Surrogate-model predictions

[ML-estimated r2SCAN+rVV10] P63/mmc La(0001) on I-42m Cu2HgGeS4(110) (remark: this method failed a lab check: work of separation): work of separation (WoS) = 2.56 J/m2